Estimates for ideal, clean interfaces

P6/mmm ThNi2(0001) on P4/nmm InBi(001); ML-predicted r2SCAN+rVV10; work of separation: 2.41 J/m²
orthorhombic FeSe₂(101) on top of cubic BaSnO₃(110); ML-predicted r2SCAN+rVV10; work of separation: 1.23 J/m²
orthorhombic Ag₂SiO₃(001) on top of cubic AlP(110); ML-predicted r2SCAN+rVV10; work of separation: 1.39 J/m²
PbO(001) (litharge type) with a Pt(111) overlayer; ML-predicted r2SCAN+rVV10 (remark: this method failed a lab check: a work of adhesion's change between two substrates); work of separation: 1.19 J/m²
tetragonal InGaP₂(100) [zincblende (110)] on top of mullite-type Bi₂Al₄O₉(100); ML-predicted r2SCAN+rVV10; work of separation: 0.79 J/m²
Pmmn Cu3Sn(021) on P42/mnm IrO2(101); ML-predicted r2SCAN+rVV10; work of separation: 1.99 J/m²
D022 NbGa₃(001) on top of trigonal CaI₂(0001); ML-predicted r2SCAN+rVV10 (remark: this method failed a lab check: work of separation); work of separation: 0.21 J/m²
rhombohedral Ti₂O₃(11-20) on top of orthorhombic Ag₃Sn(001); ML-predicted r2SCAN+rVV10; work of separation: 1.04 J/m²
TiSi₂(010) (Cmcm) on top of monoclinic In₂Ge₂O₇(111); ML-predicted r2SCAN+rVV10 (remark: this method failed a lab check: work of separation); work of separation: 2.45 J/m²
cubic CoAl(110) on top of rock-salt TbAs(100); ML-predicted r2SCAN+rVV10; work of separation: 2.02 J/m²
hexagonal Ru(10-10) on top of tetragonal TaO₂(110); ML-predicted r2SCAN+rVV10; work of separation: 2.44 J/m²
hexagonal C(0001) on top of B2 TiRe(100); ML-predicted r2SCAN+rVV10; work of separation: 2.04 J/m²
cubic ZrMo₂(111) on top of rock-salt KH(100); ML-predicted r2SCAN+rVV10 (remark: this method failed a lab check: work of separation); work of separation: 1.18 J/m²
cubic TaN(100) on top of cubic RuGe(100); ML-predicted r2SCAN+rVV10 (remark: this method failed a lab check: work of separation); work of separation: 3.02 J/m²
tetragonal BaNb₄O₆(001) on top of trigonal CaZn₂As₂(0001); ML-predicted r2SCAN+rVV10 (remark: this method failed a lab check: work of separation); work of separation: 0.79 J/m²
Pnma ZrGe(110) on P4/nmm HfSiS(001); ML-predicted r2SCAN+rVV10; work of separation: 0.76 J/m²
SiO₂(101) (P4₁2₁2) on top of trigonal MgO₂H₂(0001); ML-predicted r2SCAN+rVV10; work of separation: 0.77 J/m²
orthorhombic HfGeTe₄(010) on top of rhombohedral KTbS₂(0001); ML-predicted r2SCAN+rVV10; work of separation: 0.23 J/m²
hexagonal Pd₂Ge(11-21) on top of hexagonal Ti(10-10); ML-predicted r2SCAN+rVV10; work of separation: 4.1 J/m²
tetragonal Zr₂Ni(110) on top of cubic YbHg(111); ML-predicted r2SCAN+rVV10; work of separation: 2.94 J/m²
tetragonal Nb₅Te₄(100) on top of tetragonal Ti₃Ge(101); ML-predicted r2SCAN+rVV10; work of separation: 1.66 J/m²
hexagonal Hf₅Si₃(10-10) on top of perovskite YScO₃(001); ML-predicted r2SCAN+rVV10 (remark: this method failed a lab check: work of separation); work of separation: 2.77 J/m²
TaC(001) (rock salt type) with a Pt₃Sn(111) overlayer; ML-predicted r2SCAN+rVV10 (remark: this method has passed no lab check, and failed one on pairs that react); work of separation: 2.52 J/m²
NiGe(111) (MnP type) with an Ag(001) overlayer; ML-predicted r2SCAN+rVV10 (remark: this method has passed no lab check, and failed one on pairs that react); work of separation: 1.95 J/m²